Values estimated by a neural network for known or invented materials (not first-principles results)

Q: What does ML-r²SCAN+U give for Mg2Ru2RhO6 (C2/m, No. 12)?
A: The plasma frequency ω_p is 1.43 eV.

Task: estimate the ML-r2SCAN meta-GGA result for Ta2Nb2Rh (I4/mmm).
Answer: plasma frequency ω_p 4.94 eV

Task: estimate the ML-r2SCAN meta-GGA result for CrGa9Si2 (P4/mmm, No. 123).
Answer: plasma frequency ω_p 6.12 eV

Task: estimate the ML-r2SCAN meta-GGA result for Ag5Ga4 (Immm, No. 71).
Answer: plasma frequency ω_p 6.81 eV

Q: What does ML-r2SCAN meta-GGA give for Ba6RhPt2Ag (R3)?
A: The plasma frequency ω_p is 1.90 eV.

Task: estimate the ML-r²SCAN, from the Fermi surface result for ThMgRh2 (P-3m1, No. 164).
Answer: mean intraband plasma frequency 3.94 eV

Task: estimate the ML-r2SCAN meta-GGA result for Fe4Pt5Al (P4/mmm).
Answer: plasma frequency ω_p 5.82 eV

Q: What does ML-PBEsol, from the Fermi surface give for Ba3Na3Ni7N5 (Immm, No. 71)?
A: The mean intraband plasma frequency is 2.61 eV.

Task: estimate the ML-r2SCAN meta-GGA result for Th2TiSbB (P4/mmm).
Answer: plasma frequency ω_p 2.75 eV

Q: What does ML-r2SCAN meta-GGA give for Fe3Pt2Ge (P422)?
A: The plasma frequency ω_p is 3.90 eV.

Task: estimate the ML-r2SCAN meta-GGA result for BaSc2Pd (Pnma, No. 62).
Answer: plasma frequency ω_p 1.54 eV

Q: What does ML-r²SCAN+rVV10 give for Ba2MnP3 (P4/mmm, No. 123)?
A: The plasma frequency ω_p is 2.86 eV.

Q: What does ML-r2SCAN meta-GGA give for Ba8Sr6In2P2Ir10Pt (P4/mmm, No. 123)?
A: The plasma energy ħω_p (r2SCAN) is 2.34 eV.

Task: estimate the ML-r2SCAN meta-GGA result for Ca2SiB2Pd3Ru (I4/m, No. 87).
Answer: plasma frequency ω_p 3.16 eV

Q: What does ML-r2SCAN meta-GGA give for Fe4Rh4Pd5 (I4/m, No. 87)?
A: The plasma frequency ω_p is 4.03 eV.

Task: estimate the ML-r2SCAN meta-GGA result for La6Ga3Ru2Pt (R3m, No. 160).
Answer: plasma frequency ω_p 2.14 eV